compound & theory & remark & n-type barrier height [eV] \\
\hline
PdSn$_{3}$ on Si(111) & ML-r2SCAN with HSE06 band edges & this method failed a lab check & 0.69 \\